{"compound": "ZnBi2O5", "space_group": "Pbca, No. 61", "method": "ML-r2SCANh, of the electrons alone, at long wavelengths", "refractive index": 2.3}
{"compound": "Pb5TeS4", "space_group": "Pbam, No. 55", "method": "ML-r2SCAN + spin-orbit coupling", "conduction spin splitting coefficient α [eV Å]": 0.000}